crystal	functional	remark	DC dielectric constant
Si0.72W0.14Mg0.11Ba0.03O2 glass	ML-DFT-r2SCAN	a learned potential made the glass	5.33
Ga0.54Se0.46 glass	ML-DFT-r2SCAN	a learned potential made the glass	14.0
Si0.59La0.35Ta0.06O1.85 glass	ML-DFT-r2SCAN	a learned potential made the glass	11.1
amorphous Zr80Mg20 oxynitride with 5% N	ML-DFT-r2SCAN	a learned potential made the glass	22.6
S0.74Sn0.14Ga0.12 glass	ML-DFT-r2SCAN	a learned potential made the glass	10.2
amorphous Si75P16Zr9 oxide	ML-DFT-r2SCAN	a learned potential made the glass	4.55
silicon barium aluminum oxynitride glass (Ba/(Si+Ba+Al) = 0.21, Al/(Si+Ba+Al) = 0.12, N/(N+O) = 0.5)	ML-DFT-r2SCAN	a learned potential made the glass	9.5
Ta0.68Zr0.32O2.34 glass	ML-DFT-r2SCAN	a learned potential made the glass	20.1